Compound & Theory & Remark & Hole barrier from the first layer into the second [eV] \\
\hline
In$_{x}$Ga$_{1-x}$As (x = 0.75)/In$_{0.4375}$Al$_{0.5}$Ga$_{0.0625}$As$_{0.6875}$P$_{0.3125}$ heterojunction, strained to GaSb (001) & ML-HSE06 + SOC & this method failed a lab check & 0.2 \\